A neutral Mg vacancy in MgV2S4 in I41/a (Mg-rich) was studied in ML-r2SCAN+U, where its defect formation energy equals 4.04 eV.
Within ML-r2SCAN, Zn$_{5}$In$_{6}$ in #2 is found to have a plasma frequency of 7.05 eV.
Within ML-r2SCAN+rVV10, Cs3Rb3Sr6As4O8 in P4/n is found to have a hole mass of 2.87 m_e.
Within ML-r2SCAN, ordered Hg$_{0.75}$Cd$_{0.25}$S in #215 is found to have an electronic part of the relative permittivity at the r²SCAN level of 9.0.
Pb$_{2}$O$_{3}$ in #164 was studied in ML-r2SCAN, where its G equals 24.7 GPa.
ordered Ge$_{0.0625}$Si$_{0.9375}$ in #2 was studied in ML-r2SCAN, where its estimated VBM–CBM gap equals 0.73 eV.
Sr on Ag's site in BaAgTeF in P4/nmm was studied in ML-HSE06 (remark: further charges may be stable), where its (+/0) donor level above the valence band equals 2.24 eV.
amorphous Ca36Si34Al30 oxide was studied in an ML model of a learned potential, where its density ρ equals 2.90 g/cc.
The (103) facet of MgSb$_{4}$ in #92 was studied in ML-r2SCAN, where its ionisation energy equals 4.71 eV.
Within ML-r2SCAN on a learned potential's paths, vacancy-mediated lanthanum self-diffusion in LaCoN$_{3}$ in #82 (path: the easiest) is found to have a migration energy of 1.91 eV.
Within ML-r2SCAN, the (001) surface of Li2HgS2 in C2/m is found to have an ionisation energy of 5.74 eV.
amorphous SiAsTeSe (atomic ratio Si:As:Te:Se = 13:13:32:42) was studied in an ML model of a learned potential, where its density ρ equals 4.33 g/cc.